Estimates, from a fitted model

# ML-estimated lattice constant c [nm]; ML-estimated average volume per atom [Å³]; ML-estimated Debye θ [K]; ML-estimated incompressibility [GPa]; ML-estimated melting temperature [K]
La0.96Bi0.04Co1.85As2 [No. 139], 1.113 17.45 310 90 1608
KCuAs2 [No. 129], 1.266 24.6 220 31 887
CeSi2Al4Au [No. 166], 2.379 19.29 350 90 1434
BaY2MnO5 [No. 127], 0.653 14.20 400 120 2109
Ni2ZrTe2 [No. 194], 1.322 20.3 220 54 1486
SmRu1.8Ni0.2Si2 [No. 139], 1.159 16.56 370 140 2070
Si3Pd2 [P63/mmc], 1.028 15.41 350 140 1259
FeBrO [No. 129], 0.859 18.45 230 32 1006